Estimated by a model fitted to DFT

| compound | space group | system | functional | remark | result |
|---|---|---|---|---|---|
| hexagonal GaN | - | extra Ga atom between lattice sites directly beside substitutional Hf on the Ga site | surrogate HSE06 | shallow levels aren't counted | +2/0 thermodynamic level (from VBM) 2.83 eV |
| monoclinic HfO2 | - | nearest-neighbour pair of an interstitial O atom and Mn occupying one Hf site | ML-HSE06 | shallow levels aren't counted | transition level for -3/-4 relative to the VBM 3.53 eV |
| bulk 2H-WS2 | - | 1NN complex of N occupying one S site with substitutional B on the W site | estimated HSE06 | shallow levels aren't counted | transition level above valence band (0/-1) 0.36 eV |
| rutile TiO2 | - | Cl substituting for O directly beside Nb substituting for Ti | ML-HSE06 | shallow levels aren't counted | ε(+4/+2) referenced to the valence band edge 0.41 eV |
| beta-Ga2O3 | - | Mo occupying one Ga site in the first coordination shell of one As atom in place of a host Ga atom | ML-HSE06 | shallow levels aren't counted | ε(+1/0) − E_V 3.2 eV |
| InGaZnO4 | P2/m | Al on Ga's site next to Ca on Zn's site, an ordered alloy | surrogate HSE06 | shallow levels aren't counted | +1/0 ionization level above the VBM 0.08 eV |
| diamond | - | nearest-neighbor pair of a C atom at an interstitial site and a Se atom occupying a C site | surrogate HSE06 | shallow levels aren't counted | location of ε(+2/+1) above the valence band edge 0.54 eV |
| monoclinic ZrO2 | P21/c | interstitial F next to interstitial O | ML-predicted HSE06 | shallow levels aren't counted | energy of the +1/-1 transition above the valence band top 1.48 eV |
| diamond-cubic Ge | Fd-3m | Ni substituting for Ge next to interstitial Li | surrogate HSE06 | shallow levels aren't counted | +1/-1 level, VBM-referenced 0.12 eV |
| Hf0.5Zr0.5O2 in hafnia's polar orthorhombic form, with Hf and Zr in alternate (001) planes | - | V_Hf defect with the Zr monovacancy as its nearest neighbour | ML-HSE06 | shallow levels aren't counted | (-6/-8) level measured from the valence band maximum 2.55 eV |
| 4H-SiC | - | complex of In substituting for Si and a N atom at an interstitial site | estimated HSE06 | shallow levels aren't counted | (0/-1) level measured from the valence band maximum 1.71 eV |
| cubic GaAs | - | nearest-neighbor pair of a Fe_Ga substitution and F substituting for As | ML-HSE06 | shallow levels aren't counted | +1/-1 thermodynamic level (from VBM) 1.04 eV |